# Estimates from a network trained on simulations for possibly hypothetical materials (not first-principles results)

[ML-RPBE] monoclinic Ga3Au7 (C2/m, No. 12), (510) surface plane: DFT-RPBE adsorption energy E_ads of H = 0.3 eV
[ML-BEEF-vdW, on RPBE's structures] orthorhombic TiFeSi (Ima2, No. 46), (101) surface plane: adsorption energy ΔE_H calculated with the BEEF-vdW functional = -0.9 eV